Formula & Method & Remark & Result \\
\hline
GaAs/Al0.75Ga0.25As0.375P0.625 interface, strained to GaAs (110) & ML-HSE06 + SOC & this method failed a lab check & band offset CBM(Al0.75Ga0.25As0.375P0.625) − CBM(GaAs) 0.04 eV \\
Si0.46875Ge0.53125/Si0.65625Ge0.34375 on Si0.5Ge0.5(001) & ML-HSE06 + SOC & this method failed a lab check & band offset CBM(Si0.65625Ge0.34375) − CBM(Si0.46875Ge0.53125) -0.17 eV \\
In0.1875Al0.6875Ga0.125As0.5Sb0.5/In0.5Al0.4375Ga0.0625As interface, strained to InP (001) & ML-HSE06 + SOC & this method failed a lab check & band offset CBM(In0.5Al0.4375Ga0.0625As) − CBM(In0.1875Al0.6875Ga0.125As0.5Sb0.5) -0.60 eV \\
InP/Hg0.25Zn0.1875Mg0.5625S on GaSb(001) & ML-HSE06 + SOC & this method failed a lab check & band offset CBM(Hg0.25Zn0.1875Mg0.5625S) − CBM(InP) 0.20 eV \\
Zn0.625Mg0.375S0.5625Se0.4375/Al0.875Ga0.125As0.625Sb0.375 interface, strained to MgSe (110) & ML-HSE06 + SOC & this method failed a lab check & band offset CBM(Al0.875Ga0.125As0.625Sb0.375) − CBM(Zn0.625Mg0.375S0.5625Se0.4375) 0.54 eV \\
GaAsSb (Sb fraction 0.8125)/AlAsSb (Sb fraction 0.75) interface, strained to InAs (110) & ML-HSE06 + SOC & this method failed a lab check & band offset CBM(AlAs0.25Sb0.75) − CBM(GaAs0.1875Sb0.8125) 0.61 eV \\
AlAs0.4375Sb0.5625/GaP0.6875Sb0.3125 on InAs0.625P0.375(110) & ML-HSE06 + SOC & this method failed a lab check & band offset CBM(GaP0.6875Sb0.3125) − CBM(AlAs0.4375Sb0.5625) -0.74 eV \\
AlGaAs (Al fraction 0.625)/AlGaAs (Al fraction 0.1875) interface, strained to Ge (110) & ML-HSE06 + SOC & this method failed a lab check & band offset CBM(Al0.1875Ga0.8125As) − CBM(Al0.625Ga0.375As) -0.17 eV \\
AlAs0.5Sb0.5/In0.125Ga0.875Sb on GaSb(001) & ML-HSE06 + SOC & this method failed a lab check & band offset CBM(In0.125Ga0.875Sb) − CBM(AlAs0.5Sb0.5) -0.18 eV \\
AlSb/InAlAs (In fraction 0.75) interface, strained to InAs (001) & ML-HSE06 + SOC & this method failed a lab check & band offset CBM(In0.75Al0.25As) − CBM(AlSb) -1.06 eV \\
Zn0.8125Cd0.1875S0.625Te0.375/ZnSe interface, strained to Si0.875Ge0.125 (001) & ML-HSE06 + SOC & this method failed a lab check & band offset CBM(ZnSe) − CBM(Zn0.8125Cd0.1875S0.625Te0.375) 0.06 eV \\
GeSn (Sn fraction 0.125)/AlAs interface, strained to Ge (001) & ML-HSE06 + SOC & this method failed a lab check & band offset CBM(AlAs) − CBM(Ge0.875Sn0.125) 0.04 eV \\
In0.3125Ga0.6875P/In0.3125Al0.6875As0.8125Sb0.1875 on InP(001) & ML-HSE06 + SOC & this method failed a lab check & band offset CBM(In0.3125Al0.6875As0.8125Sb0.1875) − CBM(In0.3125Ga0.6875P) 0.31 eV \\
In0.0625Al0.5Ga0.4375As/In0.875Ga0.125As0.625P0.375 on GaP(001) & ML-HSE06 + SOC & this method failed a lab check & band offset CBM(In0.875Ga0.125As0.625P0.375) − CBM(In0.0625Al0.5Ga0.4375As) -0.55 eV \\
Si0.3125Ge0.6875/Si0.25Ge0.75 on Si(001) & ML-HSE06 + SOC & this method failed a lab check & band offset CBM(Si0.25Ge0.75) − CBM(Si0.3125Ge0.6875) 0.03 eV \\
InAlP (In fraction 0.25)/In0.1875Al0.3125Ga0.5As interface, strained to GaAs (001) & ML-HSE06 + SOC & this method failed a lab check & band offset CBM(In0.1875Al0.3125Ga0.5As) − CBM(In0.25Al0.75P) 0.22 eV \\
In0.125Al0.625Ga0.25N/InAlN (In fraction 0.125) interface, strained to AlN (0001) & ML-HSE06 + SOC & this method failed a lab check & band offset CBM(In0.125Al0.875N) − CBM(In0.125Al0.625Ga0.25N) 0.31 eV \\
AlN/In0.0625Al0.1875Ga0.75N on GaN(10−10) & ML-HSE06 + SOC & this method failed a lab check & band offset CBM(In0.0625Al0.1875Ga0.75N) − CBM(AlN) -1.16 eV \\
GaAs0.6875Sb0.3125/Ge on GaAs(001) & ML-HSE06 + SOC & this method failed a lab check & band offset CBM(Ge) − CBM(GaAs0.6875Sb0.3125) -0.04 eV \\
Ge/ZnCdS (Zn fraction 0.3125) interface, strained to GaAs (110) & ML-HSE06 + SOC & this method failed a lab check & band offset CBM(Zn0.3125Cd0.6875S) − CBM(Ge) -0.32 eV \\
InGaSb (In fraction 0.25)/InP interface, strained to InAs (001) & ML-HSE06 + SOC & this method failed a lab check & band offset CBM(InP) − CBM(In0.25Ga0.75Sb) -0.35 eV \\
GaSb/InAlP (In fraction 0.75) interface, strained to GaSb (001) & ML-HSE06 + SOC & this method failed a lab check & band offset CBM(In0.75Al0.25P) − CBM(GaSb) -0.19 eV \\
ZnMgSe (Zn fraction 0.4375)/In0.3125Al0.5Ga0.1875As interface, strained to GaAs (001) & ML-HSE06 + SOC & this method failed a lab check & band offset CBM(In0.3125Al0.5Ga0.1875As) − CBM(Zn0.4375Mg0.5625Se) -0.02 eV \\
AlAsP (P fraction 0.5)/AlGaAs (Al fraction 0.0625) interface, strained to Al0.5Ga0.5As (001) & ML-HSE06 + SOC & this method failed a lab check & band offset CBM(Al0.0625Ga0.9375As) − CBM(AlAs0.5P0.5) 0.17 eV \\